Estimates from a network trained on simulations

| Formula | Space group | Case | Method | Remark | Result |
|---|---|---|---|---|---|
| yttrium aluminum zirconium oxide glass (Al/(Y+Al+Zr) = 0.25, Zr/(Y+Al+Zr) = 0.09) | - | - | ML-r2SCAN+rVV10 | a learned potential made the glass | Young's modulus 119 GPa |
| amorphous SiO2/HfO2 with an oxide layer of 75% Y and 25% Dy | - | - | ML-r2SCAN | a learned potential made the glass; this method failed a lab check; the HfO2 is largely crystalline | ΔV_T -0.390 V |
| Al₂SnO₄ | Cm, #8 | - | ML-r2SCAN | - | E_form -2.66 eV per atom |
| RbK₂Sr₂F₇ | I4/mmm, #139 | - | ML-r2SCAN | - | hole effective mass 6.4 m₀ |
| Ta₅₆MoIr₄Ru₃ | Cmmm, #65 | - | ML-r2SCAN | - | estimated energy band gap 0.00 eV |
| largely disordered Hf₃Ru on amorphous HfO₂, with 7 interfacial O atoms per nm² | - | - | ML-r2SCAN | a learned potential made the glass | unrelaxed W_ad 3.72 J m-2 |
| Sr₂ZnSb₂ | Ibam, #72 | Znᵢ migration, ion charge: 2, path: the easiest | ML-HSE06 on a learned potential's paths | - | diffusion barrier 0.72 eV |
| Fm3̄m PbSe(111) covered by R3̄m RbHoO₂(0001), fit 2 | - | - | ML-r2SCAN+rVV10 | this method failed a lab check | ideal work of separation (W_sep) 0.78 J m-2 |
| MnTi₂O₂(PO₄)₂ | P2₁/c, #14 | (010) slab, from the bulk band edges | ML-r2SCAN | - | E_vac − E_VBM 6.42 eV |
| amorphous Ga22As13Se65 | - | - | ML-r2SCAN+rVV10 | a learned potential made the glass | energy of formation from the elements -0.32 eV per atom |
| AgMo(PO₄)F₂ | Cmcm, #63 | - | ML-r2SCAN+rVV10 | - | bulk modulus B_0 69 GPa |
| Si₁₈H₁₄BrNO₂ | P1̄, #2 | - | ML-r2SCAN+rVV10 | - | hole effective mass 2.85 m₀ |
| C₁₁H₁₄N₄O₅ | P1̄, #2 | - | ML-HSE06 | - | estimated energy band gap 3.38 eV |
| InRh₆P₄ | P4/mmm, #123 | - | ML-r2SCAN | - | rigidity modulus 68 GPa |
| Cs₃GdSc₂O₆ | C2/m, #12 | - | ML-r2SCAN | - | average electron effective mass 0.58 m₀ |
| Ga17O21N3 | P1 | (011) surface | ML-r2SCAN | - | surface energy 1.35 J m-2 |
| HgCdS2 | P3m1 | (10-10) surface | ML-r2SCAN | - | surface energy 0.30 J m-2 |
| BiSc₀.₅In₀.₅O₃/SrZr₀.₇₅Hf₀.₂₅O₃ heterostructure grown on Sr₀.₅Pb₀.₅ZrO₃(001) | - | - | an ML model of a dielectric-dependent hybrid + spin-orbit coupling | this method failed a lab check | VBO (BiSc₀.₅In₀.₅O₃ relative to SrZr₀.₇₅Hf₀.₂₅O₃) 1.14 eV |
| CsBaP₃O₉ | P6̄c2, #188 | Ba-on-Cs antisite | ML-HSE06 | further charges may be stable | (0/−1) defect level above the top of the valence band 6.24 eV |
| Si₂BP | Pca2₁, #29 | Sr-for-B substitution, in the growth regime where the defect forms most readily | ML-r2SCAN with HSE06 band edges | further charges may be stable | ΔH_f (E_F = E_VBM + E_g/2) 5.56 eV |
| Ba2CaTi3O9 | P4/mmm | - | ML-r2SCAN+rVV10, without spin-orbit coupling, over all directions | - | average electron effective mass 0.68 m₀ |
| BaSn₃Ge | Cm, #8 | - | ML-r2SCAN | - | bulk modulus B_0 39.4 GPa |
| I4̄2d ZnSnSb₂(110) covered by P6₃/mmc Ta₂AlC(0001) | - | - | ML-r2SCAN+rVV10 | this method failed a lab check | ideal work of separation (W_sep) 2.76 J m-2 |
| Ir(001) on HfSi2(111) (C49 structure) | - | - | ML-r2SCAN+rVV10 | this method failed a lab check | separation work 5.05 J m-2 |
| La₃TmS₆ | Cmc2₁, #36 | - | ML-HSE06 | 4f levels left out | estimated energy band gap 2.92 eV |
| Tl(0001) on Al2O3(0001) (corundum structure) | - | - | ML-r2SCAN+rVV10 with HSE06 band edges | - | n-type barrier height 4.79 eV |
| LaAgZnAs₂ | P3m1, #156 | - | ML-r2SCAN | - | average electron effective mass 0.29 m₀ |
| ScY | Fm3̄m, #225 | (100) slab | ML-RPBE | - | E_ad of H using RPBE -0.84 eV |
| Al₀.₂₅Ga₀.₇₅As₀.₀₆₂₅P₀.₆₂₅Sb₀.₃₁₂₅/Si₀.₂₅Ge₀.₇₅ heterostructure grown on Si₀.₂₅Ge₀.₇₅(001) | - | - | ML-HSE06 + spin-orbit coupling | this method failed a lab check | CBO (Si₀.₂₅Ge₀.₇₅ relative to Al₀.₂₅Ga₀.₇₅As₀.₀₆₂₅P₀.₆₂₅Sb₀.₃₁₂₅) -0.15 eV |
| CdSn₂O₅ | Pbam, #55 | (111) slab | ML-r2SCAN | - | E_vac − E_VBM 6.89 eV |
| ZrSi on a GaN(0001̄) substrate | - | - | ML-r2SCAN with HSE06 band edges | this method failed a lab check | n-type barrier height 0.42 eV |
| Lu2NiMnO6 | R-3 | (10-14) surface | an ML model of the study of adsorption in HSE06 (starting from r2SCAN's structures) | - | E_ads of CO (HSE06) -0.90 eV |